Estimates, from a fitted model

# ML-estimated effective mass of electrons [m₀]; ML-estimated bulk modulus [GPa]; ML-estimated Young's modulus [GPa]; ML-estimated Debye temperature Θ_D [K]
Cs3GaTe3 is 1.1 12.5 16.9 114
Cd1.3Zn0.15In1.1Sn0.45S4 is 0.19 53 54 231
Cd1.15In1.7Zr0.135Ru0.015O4 is 0.23 158 133 363
Tl2PbF6 is 1.2 35.3 31.3 152
K4Mg6ZnP6 is 0.36 38.9 63 373
ScGaTe3 is 0.56 29.5 42.6 191
LiHoSe2 is 0.49 44.3 68 247
FeGeAs2 (I-42d) is 0.51 79 104 313
Pb0.98Sn0.02Se is 0.049 52 67 167
Li3GaS3 is 0.57 40.1 58 388
Cd3N2 is 0.048 112 106 279
Ba2.76Sr0.24P3ClO10 (Pca21) is 0.55 62 72 351
Zn0.98Cd0.02Se is 0.14 63 74 274
BiCl is 0.28 20.1 20.2 117
Be0.85Cd0.15S is 0.52 94 125 513
Rb3Sb0.98Bi0.02 is 0.15 12.4 13.8 128